According to ML-DFT (r2SCAN), a neutral missing Au atom in Pd7Ag4Au intermetallic (P-1) (Au-rich) has a formation energy of 1.47 eV.

According to ML-HSE06 + spin-orbit coupling, InP0.4375Sb0.5625/In0.4375Al0.5625Sb on In0.25Al0.75Sb(001) (remark: this method failed a lab check) has an electron barrier from the first layer into the second of 0.89 eV.

At the ML-DFT (r2SCAN) level, the Cd impurity in Cu at T = 900 K shows a free energy of segregation to grain boundaries of -0.49 eV.

According to ML-r²SCAN, quasi-harmonic to first order, AsEuK2O8W (Ibca) has a mean linear thermal expansion at 300 K by r2SCAN of 12.0 10⁻⁶/K.

At the ML-DFT (r2SCAN) level, Al2S2SrTe2 (P-1) shows a static dielectric constant of 10.7.

At the ML-DFT (r2SCAN) level, LaNdNi17 intermetallic (P-62m) shows a bulk modulus of 163 GPa.

At the ML-r²SCANh level, Ga18HgP18S (R3) shows an electronic permittivity of 9.0.

At the ML-DFT (r2SCAN) level, K2CoH5 (Pnma) shows a shear modulus of 14.1 GPa.